ML-r²SCAN with HSE06 band edges gives zirconium substituting for yttrium (ZrY) in YPO<sub>4</sub> (yttrium phosphate) (I4<sub>1</sub>/amd) (remark: further charges may be stable) an ε(+/0) − E<sub>v</sub> of 5.2 eV.
ML-r²SCAN with HSE06 band edges gives an oxygen vacancy defect (VO) in Al<sub>2</sub>CaO<sub>10</sub>Si<sub>3</sub> (Cc) (remark: further charges may be stable) an ε(+/0) − E<sub>v</sub> of 2.8 eV.
ML-DD-RSH-CAM gives Fe on Zn's site in AgZnPO4 (P21/c) (remark: further charges may be stable) an ε(+/0) − E<sub>v</sub> of 2.6 eV.
ML-DD-RSH-CAM predicts that interstitial In in Y2CuInS4 (Cmcm) (remark: further charges may be stable) has an ε(+/0) − E<sub>v</sub> of 1.6 eV.
ML-r²SCAN with HSE06 band edges gives a phosphorus vacancy defect (VP) in Ca<sub>3</sub>P<sub>4</sub>Si<sub>2</sub> (P2<sub>1</sub>/c) (remark: further charges may be stable) an ε(+/0) − E<sub>v</sub> of 1.5 eV.
ML-r²SCAN+rVV10 with HSE06 band edges gives selenium substituting for iodine (SeI) in TcI<sub>3</sub> (technetium triiodide) (P2<sub>1</sub>/m) (remark: further charges may be stable) an ε(+/0) − E<sub>v</sub> of 0.1 eV.
ML-r²SCAN+rVV10 with HSE06 band edges predicts that aluminum substituting for magnesium (AlMg) in As<sub>3</sub>Mg<sub>2</sub>PSi<sub>2</sub> (C2) (remark: further charges may be stable) has an ε(+/0) − E<sub>v</sub> of 1.8 eV.
ML-r²SCAN with HSE06 band edges predicts that silicon substituting for gallium (SiGa) in As<sub>3</sub>Ga<sub>7</sub>O<sub>18</sub> (P-1) (remark: further charges may be stable) has an ε(+/0) − E<sub>v</sub> of 3.8 eV.
ML-r²SCAN+rVV10 with HSE06 band edges gives an oxygen antisite on the lead site (OPb) in O<sub>5</sub>Pb<sub>3</sub>Se (Cmc2<sub>1</sub>) (remark: further charges may be stable) an ε(+/0) − E<sub>v</sub> of 0.9 eV.
ML-HSE06 hybrid DFT predicts that aluminum substituting for magnesium (AlMg) in H<sub>4</sub>K<sub>2</sub>Mg (I4/mmm) (remark: further charges may be stable) has an ε(+/0) − E<sub>v</sub> of 4.0 eV.
ML-r²SCAN+rVV10 with HSE06 band edges gives hafnium substituting for silicon (HfSi) in Mo<sub>2</sub>O<sub>8</sub>Si (P-31c) (remark: further charges may be stable) an ε(+/0) − E<sub>v</sub> of 0.8 eV.
ML-r²SCAN with HSE06 band edges predicts that a mercury self-interstitial (Hg<sub>i</sub>) in BaHgSnSr (P4/nmm) (remark: further charges may be stable) has an ε(+/0) − E<sub>v</sub> of 0.3 eV.